film of cubic BaMoO₃ (111) on monoclinic HgCdO₂ (100) | ML-r2SCAN+rVV10 (remark: this method failed a lab check) | work of interfacial separation 3.16 J m⁻²
LiRu2B2 (P4/mbm), neutral B vacancy, B-rich | ML-r2SCAN | E_f 1.42 eV
manganese metal (Mn) (No. 194), dilute Mg solute | ML-r2SCAN | impurity solution energy relative to its pure element 0.30 eV
La8PtCu2 (Pm) | ML-r2SCAN | bulk modulus B0 35.8 GPa
AgLuGeSe3 (P21/m) | ML-r2SCAN+rVV10 | hole effective mass mh* 0.69 m₀
La₂Pt₄GaP₃ (No. 115) | ML-r2SCAN | estimated energy band gap 0.00 eV
AgBi₇S₁₁ (No. 60) | ML-r2SCAN | average electron effective mass 0.40 m₀
CaZn2S3 (Cmc21) | ML-HSE06 | estimated energy band gap 3.65 eV
Cr (Fm-3m), dilute La solute | ML-r2SCAN | impurity solution energy relative to its pure element 4.78 eV
LiZnInP₂ (No. 115) | ML-HSE06 with spin-orbit coupling where it matters | average electron effective mass 0.165 m₀
Cs₂BeH₄ (No. 62) | ML-r2SCAN | average electron effective mass 0.97 m₀
a-Si₀.₃₈In₀.₃₇Sn₀.₂₅O₁.₈₁₅ | ML-r2SCAN (remark: a learned potential made the glass) | static relative permittivity 10.5